To the reader: each result here is what a machine-learned model estimates the named functional would give, not a calculation or measurement. Some random noise has been added.

For the complex formed by a substitutional beryllium impurity and a substitutional beryllium impurity (BeSi–BeSi) in Si, the Eb (neutral defects, positive = bound) at the ML-predicted HSE06 level of theory is 1.20 eV.
What does ML-predicted HSE06 give for the incremental interstitial binding energy of interstitial lithium attached to the As2V cluster in Si (remark: all defects neutral)? 1.9 eV.
In the ML-predicted r2SCAN+rVV10 description of the Mo(110)/B-type pentoxide-structured Nb$_2$O$_5$(111) junction incorporating 13.9 carbon atoms per square nanometre (remark: this method failed a lab check: a work of adhesion's change between two substrates), the work of separation after relaxation is 0.6 J/m2.
For a system consisting of rock salt-structured VC(001) coated with RuAl(110), with an amount of magnesium equivalent to 0.83 ML at the boundary (remark: this method has passed no lab check, and failed one on pairs that react), the ML-predicted r2SCAN+rVV10 relaxed interfacial work of separation is 2.7 J/m2.
The ML-predicted HSE06 result for the binding energy (positive if they attract) (between neutral defects) of Si at the B position next to Bi at the B position in BN (boron nitride) (F-43m, No. 216) is 0.3 eV.
For a system consisting of the Rh(111)-on-SiO$_2$(111) (α-cristobalite type) interface carrying hydrogen at a dose of 1.3e15 cm^-2 (remark: this method failed a lab check: a work of adhesion's change between two substrates), the ML-predicted r2SCAN+rVV10 relaxed work of separation (impurity left on the energetically preferred surface) is 0.6 J/m2.
In this work, the complex binding energy (neutral pair from neutral constituents, positive = bound) for the vacancy–Zn complex (V_{La}–Zn_{Al}) in rhombohedral AlLaO3 at the ML-predicted HSE06 level is -0.72 eV.
For the binding energy Eb (energy cost of separating the pair) for neutral defects for a defect pair of substitutional chlorine on the nitrogen site and substitutional bromine on the nitrogen site in alpha-GaN, the ML-predicted HSE06 value is 0.1 eV.
